At the ML-r2SCAN level, YNiHf2N4 in Cmcm shows an unscreened free-electron (Drude) plasma energy of 2.15 eV.

According to ML-r2SCAN, CaLa2Rh in Cmcm has an unscreened free-electron (Drude) plasma energy of 2.55 eV.

According to ML-r2SCAN, CaCu2Sb2 in Pmma has an unscreened free-electron (Drude) plasma energy of 3.60 eV.

At the ML-r2SCAN level, Ni2OsSe4 in P-1 shows an unscreened free-electron (Drude) plasma energy of 2.42 eV.

According to ML-r2SCAN, CaMgScIn7Cu3 in F-43m has an unscreened free-electron (Drude) plasma energy of 4.49 eV.

According to ML-r2SCAN, Cd6YNi5 in Cmmm has an unscreened free-electron (Drude) plasma energy of 3.92 eV.

According to ML-r2SCAN, SrHfPt2 in C2/c has an unscreened free-electron (Drude) plasma energy of 3.13 eV.

According to ML-r2SCAN, NbPdPt2 in I4/mmm has an unscreened free-electron (Drude) plasma energy of 4.77 eV.

According to ML-r2SCAN, Pd5AgAl in P4/mmm has an unscreened free-electron (Drude) plasma energy of 5.56 eV.

According to ML-r2SCAN, V8Te3Se in P4/nmm has an unscreened free-electron (Drude) plasma energy of 2.02 eV.

At the ML-r2SCAN level, Sr3Ru2Sn7 in Cmmm shows an unscreened free-electron (Drude) plasma energy of 3.23 eV.

According to ML-r2SCAN, Mg2Ni3In2 in R3m has an unscreened free-electron (Drude) plasma energy of 4.87 eV.

At the ML-r2SCAN level, Hf2ZnGa3 in Cmmm shows an unscreened free-electron (Drude) plasma energy of 5.16 eV.

According to ML-r2SCAN+rVV10, Ra2Pd3Sb3 in Immm has an unscreened free-electron (Drude) plasma energy of 3.07 eV.

According to ML-r2SCAN, Rh6InTl8 in R-3 has an unscreened free-electron (Drude) plasma energy of 3.15 eV.

At the ML-r2SCAN level, HoPdSn in Pnma shows an unscreened free-electron (Drude) plasma energy of 3.87 eV.

According to ML-r2SCAN, Ba3Sr in Immm has an unscreened free-electron (Drude) plasma energy of 1.88 eV.

According to ML-r2SCAN, Pd7InB2 in Imma has an unscreened free-electron (Drude) plasma energy of 4.21 eV.

According to ML-r2SCAN, Ca2Ag4Zn3Al in P-4m2 has an unscreened free-electron (Drude) plasma energy of 5.76 eV.

According to ML-r2SCAN, BaCu2In3 in P6/mmm has an unscreened free-electron (Drude) plasma energy of 5.55 eV.

At the ML-r2SCAN level, Sc3VZnSiP2Rh3 in P4mm shows an unscreened free-electron (Drude) plasma energy of 2.32 eV.

According to ML-r2SCAN, CoCuP in P4/nmm has an unscreened free-electron (Drude) plasma energy of 4.41 eV.

At the ML-r2SCAN level, La5Ga2Sn5 in C2/m shows an unscreened free-electron (Drude) plasma energy of 2.25 eV.

At the ML-r2SCAN level, PdSbO4 in I4_1md shows an unscreened free-electron (Drude) plasma energy of 1.60 eV.

According to ML-r2SCAN, Ca7Sc2Cu4Si8Ni in Pnma has an unscreened free-electron (Drude) plasma energy of 2.39 eV.

According to ML-r2SCAN, Sc4MnSe3 in Cmmm has an unscreened free-electron (Drude) plasma energy of 2.43 eV.

According to ML-r2SCAN, CrAu8Al2 in C2/m has an unscreened free-electron (Drude) plasma energy of 5.41 eV.

At the ML-r2SCAN level, Zr2Pt3GaSi4 in R-3m shows an unscreened free-electron (Drude) plasma energy of 3.32 eV.

According to ML-r2SCAN, Y10Mn3Te3 in P-62m has an unscreened free-electron (Drude) plasma energy of 1.42 eV.

At the ML-r2SCAN level, Zr2NbC2 in C2/c shows an unscreened free-electron (Drude) plasma energy of 3.57 eV.

At the ML-r2SCAN level, Ni3Pt13Cu2 in Cmcm shows an unscreened free-electron (Drude) plasma energy of 4.15 eV.

According to ML-r2SCAN, V4AlSiC2 in P-6m2 has an unscreened free-electron (Drude) plasma energy of 3.73 eV.